{"formula": "a-SiO2/(Zr,Ga)Ox/a-HfO2 (Zr:Ga = 75:25 in the interlayer)", "xc": "ML-r2SCAN", "remark": "a learned potential made the glass; this method failed a lab check; the HfO2 is largely crystalline", "threshold voltage shift [V]": -0.05}
{"formula": "a-SiO2/(La,Zr)Ox/a-HfO2 (La:Zr = 50:50 in the interlayer)", "xc": "ML-r2SCAN", "remark": "a learned potential made the glass; this method failed a lab check; the HfO2 is largely crystalline", "threshold voltage shift [V]": -0.40}
{"formula": "amorphous SiO2/HfO2 gate stack with BiO_x dipole layer", "xc": "ML-r2SCAN", "remark": "a learned potential made the glass; this method failed a lab check; the HfO2 is largely crystalline", "threshold voltage shift [V]": -0.72}
{"formula": "amorphous SiO2/HfO2 with an oxide layer of 75% Pa and 25% B", "xc": "ML-r2SCAN", "remark": "a learned potential made the glass; this method failed a lab check; the HfO2 is largely crystalline", "threshold voltage shift [V]": -0.23}
{"formula": "a-SiO2/(Bi,Rb)Ox/a-HfO2 (Bi:Rb = 75:25 in the interlayer)", "xc": "ML-r2SCAN", "remark": "a learned potential made the glass; this method failed a lab check; the HfO2 is largely crystalline", "threshold voltage shift [V]": -1.17}
{"formula": "amorphous SiO2/HfO2 with an oxide layer of 75% Ti and 25% Ca", "xc": "ML-r2SCAN", "remark": "a learned potential made the glass; this method failed a lab check; the HfO2 is largely crystalline", "threshold voltage shift [V]": -0.27}
{"formula": "amorphous SiO2/HfO2 with an oxide layer of 75% Tl and 25% Tc", "xc": "ML-r2SCAN", "remark": "a learned potential made the glass; this method failed a lab check; the HfO2 is largely crystalline", "threshold voltage shift [V]": -0.95}
{"formula": "a-SiO2/(Al,Po)Ox/a-HfO2 (Al:Po = 50:50 in the interlayer)", "xc": "ML-r2SCAN", "remark": "a learned potential made the glass; this method failed a lab check; the HfO2 is largely crystalline", "threshold voltage shift [V]": -0.60}
{"formula": "a-SiO2/(Gd,B)Ox/a-HfO2 (Gd:B = 75:25 in the interlayer)", "xc": "ML-r2SCAN", "remark": "a learned potential made the glass; this method failed a lab check; the HfO2 is largely crystalline", "threshold voltage shift [V]": -0.36}
{"formula": "a-SiO2/(Y,Zr)Ox/a-HfO2 (Y:Zr = 75:25 in the interlayer)", "xc": "ML-r2SCAN", "remark": "a learned potential made the glass; this method failed a lab check; the HfO2 is largely crystalline", "threshold voltage shift [V]": -0.31}
{"formula": "a-SiO2/(Al,Ge)Ox/a-HfO2 (Al:Ge = 75:25 in the interlayer)", "xc": "ML-r2SCAN", "remark": "a learned potential made the glass; this method failed a lab check; the HfO2 is largely crystalline", "threshold voltage shift [V]": 0.18}
{"formula": "a-SiO2/(Ga,Nd)Ox/a-HfO2 (Ga:Nd = 75:25 in the interlayer)", "xc": "ML-r2SCAN", "remark": "a learned potential made the glass; this method failed a lab check; the HfO2 is largely crystalline", "threshold voltage shift [V]": -0.12}
{"formula": "a-SiO2/(Ac,Sr)Ox/a-HfO2 (Ac:Sr = 75:25 in the interlayer)", "xc": "ML-r2SCAN", "remark": "a learned potential made the glass; this method failed a lab check; the HfO2 is largely crystalline", "threshold voltage shift [V]": -0.76}
{"formula": "a-SiO2/(Ce,Tb)Ox/a-HfO2 (Ce:Tb = 50:50 in the interlayer)", "xc": "ML-r2SCAN", "remark": "a learned potential made the glass; this method failed a lab check; the HfO2 is largely crystalline", "threshold voltage shift [V]": -0.46}
{"formula": "a-SiO2/(Ag,Zr)Ox/a-HfO2 (Ag:Zr = 50:50 in the interlayer)", "xc": "ML-r2SCAN", "remark": "a learned potential made the glass; this method failed a lab check; the HfO2 is largely crystalline", "threshold voltage shift [V]": -0.68}
{"formula": "amorphous SiO2/HfO2 with an oxide layer of 75% Cs and 25% In", "xc": "ML-r2SCAN", "remark": "a learned potential made the glass; this method failed a lab check; the HfO2 is largely crystalline", "threshold voltage shift [V]": -1.82}
{"formula": "amorphous SiO2/HfO2 gate stack with UO_x dipole layer", "xc": "ML-r2SCAN", "remark": "a learned potential made the glass; this method failed a lab check; the HfO2 is largely crystalline", "threshold voltage shift [V]": -0.26}
{"formula": "a-SiO2/(Pm,Pr)Ox/a-HfO2 (Pm:Pr = 75:25 in the interlayer)", "xc": "ML-r2SCAN", "remark": "a learned potential made the glass; this method failed a lab check; the HfO2 is largely crystalline", "threshold voltage shift [V]": -0.57}
{"formula": "a-SiO2/(Ge,Yb)Ox/a-HfO2 (Ge:Yb = 50:50 in the interlayer)", "xc": "ML-r2SCAN", "remark": "a learned potential made the glass; this method failed a lab check; the HfO2 is largely crystalline", "threshold voltage shift [V]": -0.12}
{"formula": "amorphous SiO2/HfO2 with an oxide layer of 75% Pa and 25% Po", "xc": "ML-r2SCAN", "remark": "a learned potential made the glass; this method failed a lab check; the HfO2 is largely crystalline", "threshold voltage shift [V]": -0.61}
{"formula": "a-SiO2/(Ga,Sm)Ox/a-HfO2 (Ga:Sm = 75:25 in the interlayer)", "xc": "ML-r2SCAN", "remark": "a learned potential made the glass; this method failed a lab check; the HfO2 is largely crystalline", "threshold voltage shift [V]": -0.08}
{"formula": "a-SiO2/(Gd,Te)Ox/a-HfO2 (Gd:Te = 75:25 in the interlayer)", "xc": "ML-r2SCAN", "remark": "a learned potential made the glass; this method failed a lab check; the HfO2 is largely crystalline", "threshold voltage shift [V]": -0.47}
{"formula": "amorphous SiO2/HfO2 with an oxide layer of 50% In and 50% Be", "xc": "ML-r2SCAN", "remark": "a learned potential made the glass; this method failed a lab check; the HfO2 is largely crystalline", "threshold voltage shift [V]": -0.04}
{"formula": "amorphous SiO2/HfO2 with an oxide layer of 75% Y and 25% Mo", "xc": "ML-r2SCAN", "remark": "a learned potential made the glass; this method failed a lab check; the HfO2 is largely crystalline", "threshold voltage shift [V]": -0.32}